Surrogate-model predictions

crystal; system; functional; binding energy (positive if they attract) (Cu_i(+1) + O_i(-2) → Cu_i–O_i(-1)) [eV]
4H-SiC; nearest-neighbor Cu_i–O_i pair; surrogate HSE06; 1.55